Learned estimates of DFT results for known or invented materials.

1. HfSiO4 (space group I41/amd), Ti on Hf's site: ML-PBE0 (remark: further charges may be stable) E(1−/0) - E_VBM 4.26 eV
2. AgMg₂InTe₄ (space group I4̄2m), Ag-on-Mg antisite: ML-r²SCAN with HSE06 band edges (remark: further charges may be stable) E(1−/0) - E_VBM 0.44 eV
3. Sr₂HgAs₂ (space group Cmc2₁), Li on the Sr site: ML-HSE06 (remark: further charges may be stable) E(1−/0) - E_VBM 0.00 eV
4. ScTaNbO₆ (space group P4₂nm), Sb on the Nb site: ML-DD-RSH-CAM (remark: further charges may be stable) E(1−/0) - E_VBM 1.85 eV